compound, space group, case, theory, median free path (heat carriers) [nm]
Ba3Ta2TiO9, P63mc, at 300 K, ML-r2SCAN+U, 41